{"formula": "SrMg2P2", "sg": "P-3m1", "case": "(10-12) surface, from the bulk band edges", "xc": "ML-r²SCAN", "IP [eV]": 4.11}
{"formula": "La5O2NTe4", "sg": "C2/m", "case": "(010) surface, from the bulk band edges", "xc": "ML-HSE06", "IP [eV]": 4.54}
{"formula": "rhombohedral ScBa2SbO6(11-20) surface", "sg": "R-3", "case": "from the bulk band edges", "xc": "ML-HSE06", "IP [eV]": 7.24}
{"formula": "Sr2Au(AsO4)2", "sg": "C2/m", "case": "(20-3) surface, from the bulk band edges", "xc": "ML-r²SCAN", "IP [eV]": 6.29}
{"formula": "tetragonal CaSiAs2(001) surface", "sg": "I-42d", "case": "from the bulk band edges", "xc": "ML-r²SCAN", "IP [eV]": 4.62}
{"formula": "monoclinic RuNi2O2F4(001) surface", "sg": "C2/m", "case": "from the bulk band edges", "xc": "ML-HSE06", "IP [eV]": 7.78}
{"formula": "Ca2Te3O8", "sg": "P-1", "case": "(1-11) surface, from the bulk band edges", "xc": "ML-r²SCAN", "IP [eV]": 6.27}
{"formula": "cubic PuLuRa2O6(100) surface", "sg": "Fm-3m", "case": "from the bulk band edges", "xc": "ML-HSE06", "IP [eV]": 4.42}
{"formula": "rhombohedral SnCdO3(10-14) surface", "sg": "R-3", "case": "from the bulk band edges", "xc": "ML-HSE06", "IP [eV]": 8.31}
{"formula": "orthorhombic AlSb2(320) surface", "sg": "Pna21", "case": "from the bulk band edges", "xc": "ML-r²SCAN+rVV10", "IP [eV]": 4.89}
{"formula": "hexagonal Ag3H3S2O(0001) surface", "sg": "P63/m", "case": "from the bulk band edges", "xc": "ML-r²SCAN", "IP [eV]": 5.32}
{"formula": "monoclinic AlScO3(010) surface", "sg": "C2/m", "case": "from the bulk band edges", "xc": "ML-r²SCAN", "IP [eV]": 6.17}
{"formula": "zinc-blende CdO(110) surface", "case": "from the bulk band edges", "xc": "ML-HSE06", "IP [eV]": 6.44}
{"formula": "triclinic Tm2Ca2O5(010) surface", "sg": "P-1", "case": "from the bulk band edges", "xc": "ML-HSE06", "remark": "4f levels left out", "IP [eV]": 5.52}
{"formula": "monoclinic ordered MnSe0.25S0.75(111) surface", "sg": "C2/m", "case": "from the bulk band edges", "xc": "ML-HSE06", "IP [eV]": 5.45}
{"formula": "monoclinic BeSiSbP(010) surface", "sg": "Cc", "case": "from the bulk band edges", "xc": "ML-r²SCAN+rVV10", "IP [eV]": 5.09}
{"formula": "rhombohedral Ag2In2CdCaSe5O(11-20) surface", "sg": "R3m", "case": "from the bulk band edges", "xc": "ML-HSE06", "IP [eV]": 5.70}
{"formula": "orthorhombic NiC2N3(150) surface", "sg": "Cmcm", "case": "from the bulk band edges", "xc": "ML-HSE06", "IP [eV]": 6.81}
{"formula": "orthorhombic SnHfGeO6(100) surface", "sg": "Pna21", "case": "from the bulk band edges", "xc": "ML-HSE06", "IP [eV]": 9.02}
{"formula": "monoclinic V2Ba2Te2O11(100) surface", "sg": "P21/m", "case": "from the bulk band edges", "xc": "ML-r²SCAN", "IP [eV]": 5.87}
{"formula": "tetragonal AlTi2TaTe2O12(110) surface", "sg": "P42nm", "case": "from the bulk band edges", "xc": "ML-r²SCAN+U", "IP [eV]": 7.17}
{"formula": "trigonal SiB2CS2(0001) surface", "sg": "P-3m1", "case": "from the bulk band edges", "xc": "ML-HSE06", "IP [eV]": 5.62}
{"formula": "cubic ScF3(111) surface", "case": "from the bulk band edges", "xc": "ML-HSE06", "IP [eV]": 12.06}
{"formula": "tetragonal Cd2BeMgSe4(001) surface", "sg": "I-42m", "case": "from the bulk band edges", "xc": "ML-HSE06", "IP [eV]": 5.99}
{"formula": "triclinic NdTlBr3(1-10) surface", "sg": "P-1", "case": "from the bulk band edges", "xc": "ML-HSE06", "remark": "4f levels left out", "IP [eV]": 4.60}
{"formula": "trigonal Mg2BaP2(10-11) surface", "sg": "P-3m1", "case": "from the bulk band edges", "xc": "ML-r²SCAN+rVV10", "IP [eV]": 3.76}
{"formula": "orthorhombic NbTaScO2N3(110) surface", "sg": "Cmc21", "case": "from the bulk band edges", "xc": "ML-HSE06", "IP [eV]": 6.36}
{"formula": "tetragonal ordered Sn0.25Ge0.5Si0.25(110) surface", "sg": "I-42d", "case": "from the bulk band edges", "xc": "ML-HSE06", "IP [eV]": 4.85}
{"formula": "monoclinic Bi3Ni3VMg2(110) surface", "sg": "Cc", "case": "from the bulk band edges", "xc": "ML-HSE06", "IP [eV]": 4.18}
{"formula": "Li3MgSbO5", "sg": "P-1", "case": "(011) surface, from the bulk band edges", "xc": "ML-HSE06", "IP [eV]": 7.13}
{"formula": "orthorhombic SnCa2S3(001) surface", "sg": "Immm", "case": "from the bulk band edges", "xc": "ML-r²SCAN+rVV10", "IP [eV]": 4.27}
{"formula": "orthorhombic ZnV2Cs5Se7(013) surface", "sg": "Pma2", "case": "from the bulk band edges", "xc": "ML-HSE06", "IP [eV]": 3.84}